Compound & Space group & Theory & Bulk elastic modulus [GPa] \\
\hline
monoclinic Ir2 Si4 Y3 & No. 12 & ML-DFT-r2SCAN & 125 \\